monoclinic N$_{4}$TaTiY (C2/m) by ML-r²SCAN => energy of formation -1.59 eV per atom
Al, isolated Rh solute atom by ML-r²SCAN => heat of solution from its element -2.19 eV
cubic InRh$_{2}$Zr (Fm$\bar{3}$m), Rh$_\text{i}$ diffusion, path: the easiest by ML-r2SCAN on a learned potential's paths => migration barrier 0.37 eV
non-crystalline Se$_{41}$Ba$_{22}$S$_{19}$Ge$_{18}$ by ML-r2SCAN with HSE06's shift (remark: a learned potential made the glass; this method failed a lab check) => predicted Tauc gap 2.33 eV
Zn3Cu8SbAu (P21/m) by ML-r²SCAN => plasma frequency 5.62 eV
non-crystalline TiO$_{2}$-P$_{2}$O$_{5}$-SiO$_{2}$ (26.4 mol% SiO$_{2}$ and 14.9 mol% P$_{2}$O$_{5}$, balance TiO$_{2}$) by ML-r2SCAN+rVV10 (remark: a learned potential made the glass) => Young's modulus 73 GPa
Ba3Ca2Ti2N6 (C2/c), Ba on Ca's site by ML-r2SCAN with HSE06 band edges (remark: further charges may be stable) => transition level above valence band (+1/0) 0.21 eV
Ba3P6O6Bi8 (P-3), O vacancy by ML-HSE06 (remark: further charges may be stable) => transition level above valence band (+1/0) 0.41 eV
triclinic CsIn$_{2}$S$_{6}$Y$_{3}$ (P$\bar{1}$) by ML-r2SCAN+rVV10 => energy of formation -1.81 eV per atom
interface of β-Al$_{1.25}$In$_{0.5}$Ga$_{0.25}$O$_{3}$ with β-AlIn$_{x}$Ga$_{1-x}$O$_{3}$ (x = 0.25) (substrate: β-Ga$_{2}$O$_{3}$(001)) by an ML model of a dielectric-dependent hybrid with spin–orbit coupling (remark: this method failed a lab check) => hole barrier from the first layer into the second 0.03 eV
Pt$_{3}$Sn (111)/fluorite-structured SrF$_{2}$ (111) stack by ML-r2SCAN+rVV10 (remark: this method failed a lab check) => work of separation 0.49 J/m²
HfZrRh2Sb2 (R3m) by ML-r²SCAN => electronic permittivity 14.8
AuNb/HfO$_{2}$ stack by ML-r²SCAN (remark: a learned potential made the glass; this method failed a lab check) => effective work function 4.17 eV
amorphous Si0.8La0.2O1.38N0.35 on GaAs by ML-r2SCAN with hybrid band edges (remark: a learned potential made the glass; this method failed a lab check) => electron barrier 2.99 eV
Sn in the Cu matrix (T = 800 K) by ML-r²SCAN => free energy of segregation to grain boundaries -0.60 eV
orthorhombic Si$_{15}$Zn$_{49}$ (Pmmm) by ML-r²SCAN => bulk modulus 87 GPa